Machine-learning estimates, not calculations

| crystal | space group | system | functional | remark | result |
|---|---|---|---|---|---|
| α-aluminium oxide | R-3c | (Sn_Al + Mg_Al) complex | estimated HSE06 hybrid DFT | - | complex binding energy for Mg_Al^{-1} + Sn_Al^{+1} -> (Mg_Al–Sn_Al)^{0} (isolated defects minus complex) 0.57 eV |
| Si3N4 | P63/m | I migration by the vacancy mechanism, β-phase, on N's site, paired with a vacancy of N, charge +1 | surrogate r2SCAN meta-GGA | - | migration barrier 5.18 eV |
| baddeleyite-type hafnium dioxide | - | (H_i + Cr_i) complex | ML-predicted HSE06 hybrid DFT | shallow levels aren't counted | (+1/0) donor level above the valence band 3.72 eV |
| α-quartz silicon dioxide | - | (Si_i + Ge_Si) complex | surrogate HSE06 hybrid DFT | - | complex binding energy for Ge_Si^{0} + Si_i^{+2} -> (Ge_Si–Si_i)^{+2} (isolated defects minus complex) 0.43 eV |
| rutile GeO2 | P42/mnm | Ti on Ge's site next to Zr on Ge's site | ML-HSE06 hybrid DFT | - | complex binding energy for neutral defects (isolated defects minus complex) 0.09 eV |
| 3C-carborundum | - | diffusion of C-site As via C vacancies, charge state 0 | ML-predicted r2SCAN meta-GGA | - | migration barrier 4.81 eV |
| zincblende zinc telluride | - | La hopping between interstitial positions, charge state +3 | ML-HSE06 hybrid DFT | - | migration barrier 1.37 eV |
| hafnium zirconate (HfZrO4) | Pc | (Si_Hf + B_Hf) complex, compositionally ordered alloy | ML-estimated HSE06 hybrid DFT | - | complex binding energy for B_Hf^{0} + Si_Hf^{+1} -> (B_Hf–Si_Hf)^{+1} (isolated defects minus complex) 0.94 eV |
| zincite (zinc(II) oxide) | - | (H_i + Mn_Zn) complex | surrogate HSE06 hybrid DFT | - | complex binding energy for Mn_Zn^{+1} + H_i^{+1} -> (Mn_Zn–H_i)^{+2} (isolated defects minus complex) -0.37 eV |
| wurtzite beryllia | P63mc | (Cl_i + Y_Be) complex | ML-HSE06 hybrid DFT | shallow levels aren't counted | (0/-2) transition level above the valence band 8.07 eV |
| cubic diamond (carbon) | - | (Te_C + Mg_C) complex | estimated HSE06 hybrid DFT | - | complex binding energy for Mg_C^{-2} + Te_C^{+1} -> (Mg_C–Te_C)^{-1} (isolated defects minus complex) 3.99 eV |
| rutile titania | - | (H_i + Fe_i) complex | ML-estimated HSE06 hybrid DFT | - | complex binding energy for Fermi level at the host's own trapped hole's level (isolated defects minus complex) 0.02 eV |
| tetragonal SrTiO3 | I4/mcm | Sn on Ti's site next to Zn on Ti's site | ML-HSE06 hybrid DFT | - | complex binding energy for neutral defects (isolated defects minus complex) 0.04 eV |
| baddeleyite (zirconium oxide) | - | (N_O + In_Zr) complex | ML-predicted HSE06 hybrid DFT | - | complex binding energy for In_Zr^{-1} + N_O^{+3} -> (In_Zr–N_O)^{+2} (isolated defects minus complex) 1.33 eV |
| wurtzite gallium(III) nitride | - | diffusion of N-site Se via N vacancies, charge state 0 | ML-estimated r2SCAN meta-GGA | - | migration barrier 4.43 eV |
| cuprite (dicopper oxide) | - | (In_Cu + Ga_Cu) complex | surrogate HSE06 hybrid DFT | - | complex binding energy for Ga_Cu^{+1} + In_Cu^{+1} -> (Ga_Cu–In_Cu)^{+2} (isolated defects minus complex) -0.27 eV |
| cubic indium sesquioxide | - | (Y_In + Be_In) complex | estimated HSE06 hybrid DFT | shallow levels aren't counted | acceptor ionization energy (0/-1) 1.24 eV |
| hexagonal lanthanum(III) oxide | P-3m1 | (Ge_La + Fe_La) complex | ML-predicted HSE06 hybrid DFT | shallow levels aren't counted | (0/-2) transition level above the valence band 3.44 eV |
| CuAu-I ordered InGaAs2 | - | (Na_i + Fe_Ga) complex, compositionally ordered alloy | ML-predicted HSE06 hybrid DFT | - | complex binding energy for Fe_Ga^{-1} + Na_i^{+1} -> (Fe_Ga–Na_i)^{0} (isolated defects minus complex) 0.48 eV |
| fcc metallic rhodium | - | diffusion of Rh-site Hf via Rh vacancies | ML-estimated r2SCAN meta-GGA | - | migration barrier 1.97 eV |
| orthorhombic disilicon dinitride oxide | - | C hopping between interstitial positions, charge state +2 | ML-estimated r2SCAN meta-GGA | - | migration barrier 1.42 eV |
| tetragonal rutile stannic oxide | - | (Mg_Sn + Al_Sn) complex | estimated HSE06 hybrid DFT | shallow levels aren't counted | (0/-1) acceptor level below the conduction band 1.8 eV |
| β-gallia | C2/m | (Zr_Ga + Si_O) complex | estimated HSE06 hybrid DFT | shallow levels aren't counted | (+1/-1) transition level above the valence band 3.17 eV |
| cubic boron monoarsenide | - | (Se_As + Li_B) complex | ML-estimated HSE06 hybrid DFT | shallow levels aren't counted | acceptor ionization energy (0/-1) 0.45 eV |
| rhombohedral lanthanum aluminum oxide | R-3c | (In_La + Cu_Al) complex | estimated HSE06 hybrid DFT | - | complex binding energy for Fermi level at the conduction band minimum (isolated defects minus complex) 0.22 eV |
| zincblende gallium(III) phosphide | F-43m | (Be_i + Te_P) complex | ML-estimated HSE06 hybrid DFT | shallow levels aren't counted | (+3/+1) transition level above the valence band 0.66 eV |
| zincblende aluminium arsenide | - | (Li_i + Cu_Al) complex | surrogate HSE06 hybrid DFT | - | complex binding energy for Fermi level at the conduction band minimum (isolated defects minus complex) 1.06 eV |
| diamond cubic Si | Fd-3m | Au on Si's site next to F on Si's site | ML-predicted HSE06 hybrid DFT | - | complex binding energy for Au_Si^{0} + F_Si^{+1} -> (Au_Si–F_Si)^{+1} (isolated defects minus complex) 2.2 eV |
| zinc-blende SiGe | F-43m | S on Si's site next to Se on Ge's site, an ordered alloy | ML-HSE06 hybrid DFT | - | complex binding energy for S_Si^{0} + Se_Ge^{0} -> (S_Si–Se_Ge)^{0} (isolated defects minus complex) 1.61 eV |
| rocksalt magnesia | - | C hopping between interstitial positions, charge state +2 | ML-estimated r2SCAN meta-GGA | - | migration barrier 2.23 eV |
| wurtzite aluminium nitride | P63mc | (Ga_Al + As_N) complex | estimated HSE06 hybrid DFT | - | complex binding energy for As_N^{0} + Ga_Al^{0} -> (As_N–Ga_Al)^{0} (isolated defects minus complex) 0.14 eV |
| ZnSe | F-43m | C migration by the vacancy mechanism, zinc-blende, on Se's site, paired with a vacancy of Se, charge +2 | ML-predicted HSE06 hybrid DFT | - | migration barrier 1.73 eV |